These calculated values have been blurred a little, so none is exact

crystal, case, method, remark, result
beta-Si3N4, complex of a single N vacancy and substitutional C on the Si site at nearest-neighbour separation, approximate HSE06, C_Si–v_N can rearrange into a lower defect, fixed-charge binding energy for C_Si(0) + v_N(0) → C_Si–v_N(0) 2.43 eV
diamond cubic Si, In_Si-S_Si complex, approximate HSE06, -, association energy for In_Si(-1) + S_Si(+2) → In_Si–S_Si(+1) 1.94 eV
A-La2O3, F on O's site next to interstitial O, approximate HSE06, the host may rearrange around F_O–O_i(0); a level of F_O(0) may be missing, binding energy (positive if they attract) (between neutral defects) 2.5 eV
MgO, "diffusing Co interstitials with charge +1, rock-salt, unpaired electrons: 2", approximate HSE06, -, migration barrier (in all three dimensions) 0.36 eV
wurtzite AlN, B_Al-Hf_Al complex, approximate HSE06, -, binding energy (positive if they attract) (between neutral defects) 0.74 eV
α-Al2O3, 1NN complex of the Hf_Al substitutional defect with the N_O substitutional defect, approximate HSE06, -, pair binding energy (Hf_Al(+1) + N_O(+1) → Hf_Al–N_O(+2)) -0.02 eV
rutile (TiO2), F on O's site next to a vacancy of O, approximate HSE06, sensitive to the host's soft mode, energy released by the reaction F_O(0) + v_O(+1) → F_O–v_O(+1) -0.24 eV
4H-SiC, O on C's site next to a vacancy of C, approximate HSE06, -, binding energy for all-neutral constituents 2.83 eV